Surrogate-model predictions

estimated HSE06 run on polar orthorhombic HfO2 in #29, pair made of an Al-on-Hf substitution and a Be-on-Hf substitution (Al(Hf)–Be(Hf)) (remark: shallow levels aren't counted) finished: transition level ε(3-/-) measured from the VBM = 1.91 eV
estimated HSE06 run on 2H-WSe2 in #194, pair made of an Ag-on-W substitution and a C-on-Se substitution (Ag(W)–C(Se)) (remark: shallow levels aren't counted) finished: transition level ε(3-/2-) measured from the VBM = 1.37 eV
estimated HSE06 run on 4H-SiC in P63mc, Si on C's site next to interstitial Cu (remark: shallow levels aren't counted) finished: transition level ε(+/2+) measured from the VBM = 0.05 eV
estimated HSE06 run on Si, pair made of As on a lattice site and an interstitial Cr atom (As(Si)–Cr(i)) (remark: shallow levels aren't counted) finished: transition level ε(+/2+) measured from the VBM = 0.61 eV
estimated r2SCAN run on AlN in P63mc, Sb migration by the interstitial mechanism, wurtzite, charge +3 finished: migration barrier = 2.03 eV
estimated HSE06 run on beta-Si3N4 in #176, pair made of an interstitial H atom and an interstitial Li atom (H(i)–Li(i)) (remark: shallow levels aren't counted) finished: transition level ε(0/2+) measured from the VBM = 2.33 eV
ML-estimated HSE06 run on monoclinic ZrO2 in P21/c, Te on O's site next to Y on Zr's site finished: pairing energy (positive = bound) for (Te(O)–Y(Zr))[2-] from Te(O)[-] + Y(Zr)[-] = 0.25 eV
ML-HSE06 run on alpha-quartz SiO2 in #154, pair made of an Ag-on-Si substitution and a S-on-O substitution (Ag(Si)–S(O)) finished: pairing energy (positive = bound) for (Ag(Si)–S(O))[2+] from Ag(Si)[+] + S(O)[+] = 6.32 eV
estimated HSE06 run on ZnO, pair made of a Be-on-Zn substitution and a Ge-on-Zn substitution (Be(Zn)–Ge(Zn)) (remark: shallow levels aren't counted) finished: transition level ε(0/+) measured from the VBM = 2.49 eV
ML-predicted HSE06 run on zircon (ZrSiO4), pair made of a Cd-on-Si substitution and an interstitial Li atom (Cd(Si)–Li(i)) finished: pairing energy (positive = bound) for (Cd(Si)–Li(i))[2+] from Cd(Si)[+] + Li(i)[+] = 0.17 eV
surrogate HSE06 run on bixbyite In2O3 in #206, pair made of an Al-on-In substitution and an interstitial N atom (Al(In)–N(i)) (remark: shallow levels aren't counted) finished: transition level ε(2+/3+) measured from the VBM = 0.5 eV
surrogate HSE06 run on corundum (Al2O3), pair made of an In-on-Al substitution and a Zr-on-Al substitution (In(Al)–Zr(Al)) finished: pairing energy (positive = bound) for Fermi level in the middle of the gap = 0.09 eV
ML-predicted HSE06 run on C in #227, diffusion of the La(C)-V(C) complex, diamond-cubic, triply positive finished: migration barrier = 9.07 eV
ML-predicted HSE06 run on zinc-blende SiGe in F-43m, S on Ge's site next to a vacancy of Ge, an ordered alloy finished: pairing energy (positive = bound) for (S(Ge)–V(Ge))[-] from S(Ge)[0] + V(Ge)[-] = 1.81 eV
estimated HSE06 run on InP, pair made of a Cd-on-In substitution and a Mn-on-In substitution (Cd(In)–Mn(In)) finished: pairing energy (positive = bound) for neutral pair from neutral constituents = 0.59 eV
ML-HSE06 run on Cu2O in #224, Pd(i) migration, cuprite, doubly positive finished: migration barrier = 0.83 eV
estimated HSE06 run on GaP, pair made of a B-on-Ga substitution and an In-on-Ga substitution (B(Ga)–In(Ga)) finished: pairing energy (positive = bound) for Fermi level at the valence band maximum = 0.1 eV
ML-predicted r2SCAN run on BN in #216, Cr(i) migration, zinc-blende, singly positive finished: migration barrier = 1.45 eV
surrogate HSE06 run on GaAs, pair made of a C-on-As substitution and an interstitial H atom (C(As)–H(i)) finished: pairing energy (positive = bound) for Fermi level in the middle of the gap = 1.36 eV
ML-HSE06 run on Sc2O3 in #206, diffusion of the B(Sc)-V(Sc) complex, bixbyite, triply negative finished: migration barrier = 1.96 eV